- hexagonal Ga2 Zn2 Zr5 (space group P63mc, hexagonal): ML-r²SCAN Drude plasma energy ħΩ_p 1.76 eV